Surrogate-model predictions for possibly hypothetical materials (not calculations)

When SrLaNiFeO₆ (Pc) is calculated with ML-r2SCAN+U, the vibrational zero-point energy is 56.3 meV atom⁻¹. When Cd₂GeSc₂S₆ (C2/m) (300 K) is calculated with ML-DFT (r2SCAN), the lattice heat diffusivity is 0.68 mm²/s. We ran ML-r2SCAN+rVV10 on Na₂AgGdBr₆ (R3̄) and found that its electron mass m* in the basal (ab) plane is 24.2 mₑ. When rubidium auride (Pm3̄m) is calculated with ML-r2SCAN+rVV10, the constant-volume specific heat capacity at 298 K is 0.169 J g⁻¹ K⁻¹.